monoclinic DyN3O9 (001) surface [P21/c], from the bulk band edges / ML-HSE (remark: 4f levels left out) / ionization potential 9.85 eV
F-43m Li2AgSb(110)/Fm-3m LiI(111) / ML-r2SCAN+rVV10 with HSE06 band edges / E_v(Li2AgSb) - E_v(LiI) 3.44 eV
monoclinic C16O31 [Cm] / ML-PBEsol+U / high-frequency relative permittivity 2.33
triclinic CrMo2O15U2 [P-1] / ML-r2SCAN+rVV10 / shear modulus 21.4 GPa
rhombohedral Br2CeH (11-20) surface [R3m], from the bulk band edges / ML-HSE / ionization potential 6.21 eV
amorphous Al57Si32Sr11 oxynitride with 37% N / ML-HSE (remark: a learned potential made the glass) / predicted band gap including tail states 4.09 eV
monoclinic As2Be (11-1) surface [C2/c] / ML-r²SCAN / ionization potential 4.97 eV
cubic Ta2VW [Fm-3m] / ML-PBEsol + spin-orbit coupling / electron-phonon resistivity at 300 K 23.9 μΩ-cm
ScCo on O-terminated diamond(111) / ML-r2SCAN with HSE06 band edges (remark: this method failed a lab check) / electron injection barrier 3.98 eV
triclinic MgMoO13Rh2Si [P1] / ML-r2SCAN+rVV10 / CBM effective mass 12.4 m_0
monolayer WSSe (S side down)/AuAl2(111) / ML-r2SCAN+rVV10 with HSE06 band edges (remark: this method failed a lab check) / electron injection barrier 0.45 eV
orthorhombic GeMg2N4Sn [Pmn21], carbon dopant on a nitrogen site / ML-HSE (remark: further charges may be stable) / (−1/0) defect level above the top of the valence band 1.85 eV
trigonal palladium thiophosphate (Pd3P2S8) [P-3m1], chlorine dopant on a sulfur site, under the most favorable growth conditions for the defect / ML-r2SCAN+rVV10 with HSE06 band edges (remark: further charges may be stable) / formation energy for E_F in the middle of the band gap 0.85 eV
triclinic F7O5Zn4 [P1] / ML-r2SCAN+U / CBM effective mass 18.6 m_0
Fm-3m Ac(100) on Pnma SrCaSn(100) / ML-r2SCAN+rVV10 (remark: this method failed a lab check) / work of separation 0.93 J m⁻²
tetragonal AlGaO6Te [P42nm], V_O migration, ion charge: -2, path: the easiest / ML-r2SCAN on a learned potential's paths / diffusion energy barrier 1.54 eV